Estimates, from a fitted model

# ML-estimated point of fusion [K]
TiTeO₄, 1236
MnAs₂, 1105
Cs2PAu, 929
TaAg, 1789
Rb3YSeS6, 963
MnFe₃, 1660
Si(Sb₃O₅)₄, 996
tribarium diantimonide (Ba₃Sb₂), 1617
Gd6Ru2Pb, 1268
YZr (Im3̄m), 1689
RbYO₂, 2135
Ge₄Pt₃, 1143
Rb₁₃Cd₄Cl₂₁, 853
KGe₂I₅, 573
Cs₂BeGeCl₈, 600
W2CF8, 676
bromine chloride (BrCl), 219
MnGa₂PbS₅, 1222
CaMgCdN₂, 1544
Nd₂₆Co₈Ge₉, 1171
NaAl2H7, 514
I₂O₇, 465
Rb₃Ru₂Br₉, 714
Y₅Mg₂, 1197